triclinic MnCd2Ir2PtF21 (P-1, no. 2) by ML-HSE06 -> estimated energy band gap 1.61 eV
monoclinic ZrWSe4 (P2/m, no. 10) by ML-r2SCAN, quasi-harmonic to first order -> r2SCAN-calculated average linear thermal expansivity at T = 300 K 12.4 ppm/°C
amorphous B47Si40Al13 oxide by ML-r2SCAN+rVV10 (remark: a learned potential made the glass) -> modulus of elasticity 45.1 GPa
orthorhombic Ni3Co (Pmmn, no. 59) by ML-r2SCAN -> formation enthalpy 0.00 eV atom⁻¹
LaPdIn2 (Cmcm) by ML-r2SCAN -> formation enthalpy -0.77 eV atom⁻¹
amorphous Zr0.44Si0.33Hf0.17Ba0.06Ox by ML-r2SCAN+rVV10 (remark: a learned potential made the glass) -> density ρ 5.04 g/cc
hexagonal Ga10Ir3Pt15 (P-62m, no. 189) by ML-r2SCAN -> G 63 GPa
monoclinic La2BaPdO6 (P21/c, no. 14) by ML-HSE06 with spin-orbit coupling where it matters, over all directions -> CBM effective mass 2.09 mₑ
amorphous Ni–B–H (25 at.% Ni, 27 at.% B and 48 at.% H, density 1.638 g/cm³) by ML-r2SCAN+rVV10 (remark: a learned potential made the glass) -> modulus of elasticity 73 GPa
tetragonal Li2AuTaTe4 (P-42m, no. 111), temperature: 300 by ML-r2SCAN+rVV10 -> isotropic average of the lattice thermal conductivity tensor at 300 K without isotopic disorder (phonon Boltzmann equation, r2SCAN meta-GGA) 1.99 W/mK
tetragonal CdSn2As2 (P4/mmm, no. 123) by ML-r2SCAN (remark: without LO-TO splitting) -> highest phonon wavenumber at q = 0 (without LO–TO splitting) 170 cm⁻¹
tetragonal Ag2CdGeO4 (I-4, no. 82) by ML-r2SCAN -> m_h* 2.85 mₑ
InAs(110) covered by Ti3Pd5 by ML-r2SCAN -> interfacial energy σ 0.31 J/m^2
β-NaFeO2-structured LiGaO2(010)/Ag(001) interface by ML-r2SCAN+rVV10 with HSE06 band edges -> n-SBH 1.82 eV
tetragonal Pd2OS (P42, no. 77) by ML-r2SCAN+rVV10 -> formation enthalpy -0.53 eV atom⁻¹
tetragonal MoO2(100) contact on rhombohedral KNdTe2(0001) by ML-r2SCAN+rVV10 with HSE06 band edges (remark: this method failed a lab check; 4f levels left out) -> n-SBH 1.88 eV